ML-HSE06+SOC predicts that the In$_{0.875}$Al$_{0.125}$As$_{0.5625}$P$_{0.4375}$–In$_x$Al$_{1-x}$As (x = 0.5625) heterointerface grown on InP(110) (remark: this method failed a lab check) has an electron barrier from the first layer into the second of 0.21 eV.